Output of a DFT surrogate for known or invented materials (not simulated directly):

According to ML-r2SCAN with HSE06 band edges, H-terminated diamond(001) with a ScB2 overlayer (remark: this method failed a lab check) has an electron injection barrier of 4.79 eV.
According to ML-r2SCAN+rVV10, GeS4 [P-4, #81] has an effective mass (holes) of 1.94 m_e.